Estimates for ideal, clean interfaces

| Formula | Functional | Remark | Result |
|---|---|---|---|
| NbAs2(20-1) (C2/m) deposited on CoAl(110) (Pm-3m) | ML-r²SCAN+rVV10 | - | work of separation per unit area 2.71 J m⁻² |
| ErMg(111) (Pm-3m) deposited on TaAs2(10-1) (C2/m) | ML-r²SCAN+rVV10 | - | work of separation per unit area 2.87 J m⁻² |
| Fm-3m ScS(100) on P4/nmm CuMnAs(100) | ML-r²SCAN+rVV10 | - | work of separation per unit area 1.34 J m⁻² |
| Ti6O(0001) (P-31c) deposited on CoGa3(111) (P4_2/mnm) | ML-r²SCAN+rVV10 | - | work of separation per unit area 3.77 J m⁻² |
| Ti2O(10-10) (P-3m1) deposited on YSe(100) (Fm-3m) | ML-r²SCAN+rVV10 | - | work of separation per unit area 2.11 J m⁻² |
| film of Os(0001) on V-terminated V2AlC(0001) (211 MAX type) | ML-r²SCAN+rVV10 | this method has passed no lab check, and failed one on pairs that react | interface separation energy 6.23 J m⁻² |
| P63/mmc K3Sb(0001) on P63/mmc InGaO3(0001) | ML-r²SCAN+rVV10 | - | work of separation per unit area 1.19 J m⁻² |
| Pt(110) (Fm-3m) deposited on AlInP2(100) (P-4m2) [zincblende (110)] | ML-r²SCAN+rVV10 | this method failed a lab check: work of separation | work of separation per unit area 3.31 J m⁻² |
| TaAs(103) (I4_1md) deposited on Sr2NI(0001) (R-3m) | ML-r²SCAN+rVV10 | this method failed a lab check: work of separation | work of separation per unit area 0.22 J m⁻² |
| Fm-3m Ca(111) on Cmcm BaPd(010) | ML-r²SCAN+rVV10 | - | work of separation per unit area 0.85 J m⁻² |
| Pb(111) (Fm-3m) deposited on ZnSiO3(100) (C2/c) | ML-r²SCAN+rVV10 | this method failed a lab check: work of separation | work of separation per unit area 0.97 J m⁻² |
| W(111) (Im-3m) deposited on SmSF(001) (P4/nmm) | ML-r²SCAN+rVV10 | this method failed a lab check: work of separation | work of separation per unit area 2.15 J m⁻² |